Surrogate-model predictions

* zinc-blende AlAs, vacancy left by a missing Al atom immediately neighbouring F at an interstitial site: ML-estimated HSE06 binding energy at E_F = mid-gap 0.79 eV
* rhombohedral perovskite LaAlO3, substitutional Li on the Al sublattice paired with Re substituting for Al: estimated HSE06 binding energy (positive if they attract) (Li_Al(-2) + Re_Al(-1) → Li_Al–Re_Al(-3)) -0.2 eV
* crystalline InGaZnO4, with Ga and Zn ordered in rows, nearest-neighbour configuration of a vacancy left by a missing In atom and Cd at a site normally held by Ga: ML-predicted HSE06 binding energy (Fermi level at mid-gap) 0.04 eV
* SiGe, ordered as zinc blende (the real alloy is random), B_Ge-P_Si complex: surrogate HSE06 neutral complex dissociation energy 1.33 eV
* Si, pair made of a vanadium interstitial defect and an oxygen interstitial defect: ML-predicted HSE06 hybrid DFT association energy (energy released on pairing) for (O_i–vanadium_i)¹⁺ formed from O_i⁰ + vanadium_i¹⁺ 0.79 eV
* wurtzite GaN, nearest-neighbor pair of silicon at a nitrogen site and carbon in place of one nitrogen atom: estimated HSE06 fixed-charge binding energy (q = -1) 0.44 eV
* zinc-blende GaAs, Ti_Ga-W_Ga pair: ML-estimated HSE06 stabilization energy of the pair in Ti_Ga(+1) + W_Ga(+2) → Ti_Ga–W_Ga(+3) -0.43 eV
* hexagonal La2O3, one P atom in place of a host O atom and the Si_La substitutional defect side by side: estimated HSE06 binding energy (positive if they attract) (between neutral defects) 3.49 eV
* α-quartz SiO2, Si vacancy paired with interstitial Na: estimated HSE06 charge-conserving binding energy for v_Si(-1) + Na_i(+1) → v_Si–Na_i(0) 2.47 eV
* polar orthorhombic HfO2, Be_Hf-Cr_i complex: surrogate HSE06 pair binding energy at total charge +1 3.06 eV
* MgO [Fm-3m], Li on Mg's site next to interstitial Cr: surrogate HSE06 charge-conserving binding energy for Li_Mg(-1) + Cr_i(+3) → Li_Mg–Cr_i(+2) 1.9 eV
* α-Al2O3, V_O defect in the first coordination shell of P at a site normally held by O: surrogate HSE06 binding energy (positive if they attract) (P_O(-1) + v_O(0) → P_O–v_O(-1)) 0.65 eV
* germanium, F at a site normally held by Ge in the first coordination shell of the N-on-Ge substitution: surrogate HSE06 stabilization energy of the pair in F_Ge(+1) + N_Ge(0) → F_Ge–N_Ge(+1) 2.64 eV
* 4H-SiC [P63mc], K_i-K_i pair: ML-predicted HSE06 binding energy associated with K_i(+1) + K_i(+1) → K_i–K_i(+2) -0.28 eV
* rutile GeO2 [P42/mnm], F_O substitutional defect paired with an interstitial C atom at nearest-neighbour distance: estimated HSE06 binding energy (positive if they attract) (F_O(+1) + C_i(+4) → F_O–C_i(+5)) -1.42 eV
* bixbyite In2O3, Be on In's site next to a vacancy of O: ML-HSE06 complex binding energy for total charge +1 1.74 eV